ML estimates for possibly hypothetical materials

We ran ML-r²SCAN with hybrid band edges on amorphous Sc0.9P0.1O1.6 on GaAs (remark: a learned potential made the glass; this method failed a lab check) and found that its ΔEc (Sc0.9P0.1O1.6 relative to GaAs) is 2.26 eV.